ML estimates.

With ML-DFT-r2SCAN, we obtain for Te42As40Ge18 glass (remark: a learned potential made the glass) a static dielectric constant ε0 of 20.2.

With ML-DFT-r2SCAN, we obtain for Nb2O5-TiO2-SiO2-HfO2 glass (molar ratio 47.1:20.6:17.6:14.7) (remark: a learned potential made the glass) a static dielectric constant ε0 of 19.5.

With ML-DFT-r2SCAN, we obtain for Zr52Al37H11 glass (ρ = 1.640 g/cm³) (remark: a learned potential made the glass) a static dielectric constant ε0 of 15.2.

With ML-DFT-r2SCAN, we obtain for Al73H19N8 glass (ρ = 2.330 g/cm³) (remark: a learned potential made the glass) a static dielectric constant ε0 of 15.2.

With ML-DFT-r2SCAN, we obtain for HfO2-ZrO2-WO3 glass (molar ratio 72:14:14) (remark: a learned potential made the glass) a static dielectric constant ε0 of 18.2.

With ML-DFT-r2SCAN, we obtain for Na0.51Al0.49O0.55N0.29 glass (remark: a learned potential made the glass) a static dielectric constant ε0 of 8.9.

Calculations on amorphous Si41S59 with ML-DFT-r2SCAN (remark: a learned potential made the glass) yield a static dielectric constant ε0 of 5.44.

With ML-DFT-r2SCAN, we obtain for amorphous Al75P16Zr9 oxide (remark: a learned potential made the glass) a static dielectric constant ε0 of 8.3.

With ML-DFT-r2SCAN, we obtain for amorphous Y74Zr26 oxide (remark: a learned potential made the glass) a static dielectric constant ε0 of 19.9.

With ML-DFT-r2SCAN, we obtain for Se60S34P6 glass (remark: a learned potential made the glass) a static dielectric constant ε0 of 6.76.

Calculations on WO3-doped ZrO2 glass (22 mol% WO3) with ML-DFT-r2SCAN (remark: a learned potential made the glass) yield a static dielectric constant ε0 of 20.1.

With ML-DFT-r2SCAN, we obtain for Se43Te32Ge25 glass (remark: a learned potential made the glass) a static dielectric constant ε0 of 13.1.

Calculations on Ga2O3/WO3-doped GeO2 glass (8.7 mol% Ga2O3 and 7.6 mol% WO3) with ML-DFT-r2SCAN (remark: a learned potential made the glass) yield a static dielectric constant ε0 of 6.50.

With ML-DFT-r2SCAN, we obtain for amorphous Co53Ge47 oxide (remark: a learned potential made the glass) a static dielectric constant ε0 of 9.6.

Calculations on Se39As28Te26Si7 glass with ML-DFT-r2SCAN (remark: a learned potential made the glass) yield a static dielectric constant ε0 of 13.7.

Calculations on amorphous In78Sn15Al7 oxide with ML-DFT-r2SCAN (remark: a learned potential made the glass) yield a static dielectric constant ε0 of 15.6.

Calculations on SiO2-doped TeO2 glass (14 mol% SiO2) with ML-DFT-r2SCAN (remark: a learned potential made the glass) yield a static dielectric constant ε0 of 19.5.

Calculations on amorphous Ta42Zr23Na19Si16 oxide with ML-DFT-r2SCAN (remark: a learned potential made the glass) yield a static dielectric constant ε0 of 14.3.

With ML-DFT-r2SCAN, we obtain for HfO2-Ta2O5-B2O3-TiO2 glass (molar ratio 67.1:19:7.6:6.3) (remark: a learned potential made the glass) a static dielectric constant ε0 of 17.1.

Calculations on SrO-Al2O3-P2O5-B2O3 glass (molar ratio 64.9:25.7:4.7:4.7) with ML-DFT-r2SCAN (remark: a learned potential made the glass) yield a static dielectric constant ε0 of 10.0.

With ML-DFT-r2SCAN, we obtain for amorphous Hf42Co39Bi19 oxide (remark: a learned potential made the glass) a static dielectric constant ε0 of 19.2.

Calculations on Ga39S36Hf25 glass with ML-DFT-r2SCAN (remark: a learned potential made the glass) yield a static dielectric constant ε0 of 18.2.

Calculations on amorphous Hf52Te32Mg16 oxide with ML-DFT-r2SCAN (remark: a learned potential made the glass) yield a static dielectric constant ε0 of 16.8.

Calculations on Al2O3-Sc2O3-HfO2 glass (molar ratio 67.3:14.5:18.2) with ML-DFT-r2SCAN (remark: a learned potential made the glass) yield a static dielectric constant ε0 of 11.2.